crystal & symmetry & case & theory & result \\
\hline
In4GeO8 & C2/m & - & ML-r2SCAN & average LTC at room temperature excluding isotope scattering, from r2SCAN Boltzmann transport calculations 8.1 W m⁻¹ K⁻¹ \\
Ba2N2Te & C2/m & at 300 K & ML-r2SCAN & isotope-pure lattice thermal conductivity (LTC) 1.76 W m⁻¹ K⁻¹ \\
K2YSbSe4 & P321 & - & ML-r2SCAN & average LTC at room temperature excluding isotope scattering, from r2SCAN Boltzmann transport calculations 1.03 W m⁻¹ K⁻¹ \\
strontium indate & Ama2 & at 300 K & ML-r2SCAN & isotope-pure lattice thermal conductivity (LTC) 2.71 W m⁻¹ K⁻¹ \\
LiGaSnSe4 & Cm & - & ML-r2SCAN+rVV10 & average LTC at room temperature excluding isotope scattering, from r2SCAN Boltzmann transport calculations 3.5 W m⁻¹ K⁻¹ \\
Cu3NiO6 & R3 & at 300 K & ML-r2SCAN & isotope-pure lattice thermal conductivity (LTC) 16.5 W m⁻¹ K⁻¹ \\
Bi2TmS4Cl & C2/c & - & ML-r2SCAN+rVV10 & average LTC at room temperature excluding isotope scattering, from r2SCAN Boltzmann transport calculations 1.19 W m⁻¹ K⁻¹ \\
Ca5MnS6 & C2/m & - & ML-r2SCAN & average LTC at room temperature excluding isotope scattering, from r2SCAN Boltzmann transport calculations 4.0 W m⁻¹ K⁻¹ \\